Learned estimates of DFT results for real and hypothetical materials

With ML-r²SCAN, we obtain for Ca<sub>3</sub>LaMg<sub>4</sub> in Cmmm a C13 of 21 GPa. Calculations on LaPtZnAl in R3m with ML-r²SCAN yield an absorption cross section per unit volume of a small sphere in water from 700 to 1350 nm of 5.49 μm²/μm³.